Surrogate-model predictions for known or invented materials:

Calculations on RuAl(110) on V2O5(001) (shcherbinaite structure) with ML-r2SCAN+rVV10 (remark: this method failed a lab check) yield an interface separation energy of 1.41 J m-2.

Calculations on Hf(0001) on HfGeO4(112) (scheelite structure) with ML-r2SCAN+rVV10 (remark: this method failed a lab check) yield an interface separation energy of 3.38 J m-2.

With ML-r2SCAN+rVV10, we obtain for Ni(001) on TiB(210) (FeB structure) (remark: this method failed a lab check) an interface separation energy of 4.81 J m-2.

Calculations on V(110) on CoSi(001) (FeSi structure) with ML-r2SCAN+rVV10 (remark: this method failed a lab check) yield an interface separation energy of 4.72 J m-2.

Calculations on K(110) on LiYF4(112) (scheelite structure) with ML-r2SCAN+rVV10 (remark: this method failed a lab check) yield an interface separation energy of 0.25 J m-2.

With ML-r2SCAN+rVV10, we obtain for Cu(111) on S-ended Ti2SC(0001) (211 MAX structure) (remark: this method failed a lab check) an interface separation energy of 1.93 J m-2.

Calculations on Al(001) on BaO(001) (rock salt structure) with ML-r2SCAN+rVV10 (remark: this method failed a lab check) yield an interface separation energy of 1.03 J m-2.

Calculations on Sc(0001) on In2O3(110) (bixbyite structure) with ML-r2SCAN+rVV10 (remark: this method failed a lab check) yield an interface separation energy of 4.39 J m-2.